Machine-learning estimates, not calculations

cubic C(111) grown on cubic TaRuSb(110) | surrogate r²SCAN+rVV10 | work of separation: 4.26 J/m²
Ag(111)/V2C(110) interface | surrogate r²SCAN+rVV10 (remark: this method has passed no lab check, and failed one on pairs that react) | work of separation: 2.53 J/m²
cubic ThP(100) grown on tetragonal InGaSb2(001) [zincblende (100)] | surrogate r²SCAN+rVV10 (remark: this method failed a lab check: work of separation) | work of separation: 1.13 J/m²
P4/mmm NbRu(110) on Imm2 Cu2GeTe3(121) | surrogate r²SCAN+rVV10 | work of separation: 2.71 J/m²